Rough figures, taken from calculations and perturbed at random

| crystal | system | functional | remark | result |
|---|---|---|---|---|
| zircon, ZrSiO4 | Br on interstitial sites, q = -1 | approximate r2SCAN | In r2SCAN a form with the displaced host atom further from the guest, or the host further rearranged, lies up to 1.1 eV below the lowest compact form | kinetic barrier to long-range diffusion (along [0 0 1]) 0.12 eV |
| silicon | carbon atom occupying a silicon site next to a P_Si substitution | approximate HSE06 | - | binding energy for all-neutral constituents -0.28 eV |
| bixbyite Sc2O3 | Al on Sc's site next to Mg on Sc's site | approximate HSE06 | the host may rearrange around Al_Sc–Mg_Sc(+1) | +1/0 level relative to the VBM 0.77 eV |
| diamond-cubic Ge | interstitial F beside a C atom occupying a Ge site | approximate HSE06 | - | reaction energy gain for C_Ge(0) + F_i(-1) → C_Ge–F_i(-1) -0.58 eV |